Estimated by a model fitted to DFT

Q: What does ML-estimated r2SCAN+rVV10 give for a film of Pbam lead zirconate (001) on Fm-3m germanium telluride (100)?
A: The work per unit area to separate the interface into two free surfaces is 0.79 J/m2.

Q: What does ML-estimated r2SCAN+rVV10 give for a film of P4_132 Ta3Al2C(100) on I4/mmm indium(101)?
A: The work per unit area to separate the interface into two free surfaces is 2.43 J/m2.

Q: What does ML-estimated r2SCAN+rVV10 give for a film of Fm-3m rubidium hydride (100) on P4/nmm actinium oxychloride (001)?
A: The work per unit area to separate the interface into two free surfaces is 0.21 J/m2.

Q: What does ML-estimated r2SCAN+rVV10 give for the Sn-terminated strontium stannate (010)/nickel monoaluminide (110) interface (remark: this method failed a lab check: a work of adhesion's change between two substrates)?
A: The reversible work per unit area to separate the interface into two free surfaces is 2.03 J/m2.

Task: estimate the ML-estimated r2SCAN+rVV10 result for a film of I4/mmm titanium trialuminide (112) on Im-3m molybdenum(110).
Answer: work per unit area to separate the interface into two free surfaces 4.71 J/m2

Task: estimate the ML-estimated r2SCAN+rVV10 result for a film of P4_2/mnm ruthenium dioxide (101) on P2_1 ditellurium pentoxide (001) (remark: this method failed a lab check: work of separation).
Answer: work per unit area to separate the interface into two free surfaces 1.31 J/m2

Q: What does ML-estimated r2SCAN+rVV10 give for a film of Fm-3m thorium mononitride (111) on Immm Nb3B4(001)?
A: The work per unit area to separate the interface into two free surfaces is 3.38 J/m2.

Task: estimate the ML-estimated r2SCAN+rVV10 result for a film of P6/mmm magnesium diboride (10-10) on Pm-3m MgPd(100).
Answer: work per unit area to separate the interface into two free surfaces 3.17 J/m2